Wherever a method is named below, the value is a machine-learned estimate of what it would give, not a calculation or measurement. Some random noise has been added.

Surrogate hybrid DFT (HSE06) puts the pair binding energy (energy released on pairing) for neutral pair from neutral constituents for the Fe-Na pair (Fe_W–Na_i) in 2H-tungsten diselenide at 1.3 eV.
Method: surrogate DFT (r2SCAN); property: segregation energy; structure: PtPb4 (relaxed from COD 1539051) on germanium(111) with Pd at an interstitial site at the interface (remark: an idealized interface); value: -1.4 eV.
The surrogate DFT (r2SCAN) result for the solute segregation energy (energy with the dopant at its preferred interface site less that with it in the semiconductor) of Sn occupying one Si site at the boundary between silicon(110) and a film of cobalt disilicide (fluorite type) (remark: an idealized interface) is -0.19 eV.
Going by surrogate DFT (r2SCAN), the relaxed work of adhesion for the interface between thallium(0001) and lithium tantalate (10-10) containing N at an areal density of 4.3 nm^-2 (remark: not checked against measurements) should be 0.23 J m⁻².
Turning to the Bi_Se substitutional defect and one Ni atom adsorbed on the sheet side by side in 1L molybdenum diselenide, the surrogate hybrid DFT (HSE06) binding energy (drop in energy from two distant neutral defects to one neutral pair) amounts to about 1.4 eV.
This section concerns the Zn-La pair (Zn_{i}–La_{Ge}) in α-Ge, whose Eb (positive means attraction) for neutral defects in surrogate hybrid DFT (HSE06) is 1.85 eV.
The predicted energy of segregation (dopant at the optimal interface site minus dopant in the semiconductor) for S at an interstitial site at the junction of Ca5Si3 and germanium(001) (remark: an idealized interface), using surrogate DFT (r2SCAN), is -4.8 eV.
